# Approximate values from a learned model for possibly hypothetical materials (not first-principles results)

We ran ML-r2SCAN+rVV10 with HSE06 band edges on KPrO2 (0001) on a BaWO4 (112) substrate (remark: 4f levels left out) and found that its conduction offset (film less substrate) is 3.4 eV. We ran ML-r2SCAN+rVV10 with HSE06 band edges on Pca21 ZrO2(110) on I-42d CuBSe2(103), fit 3 and found that its conduction offset (film less substrate) is 0.1 eV. We ran ML-r2SCAN+rVV10 with HSE06 band edges on Fm-3m Cs2PtCl6(111) on I-4 ZnGa2Te4(100) and found that its conduction offset (film less substrate) is 0.1 eV. When SiC (110) (F-43m) on a BaO (100) substrate is calculated with ML-r2SCAN+rVV10 with HSE06 band edges, the conduction offset (film less substrate) is -0.5 eV.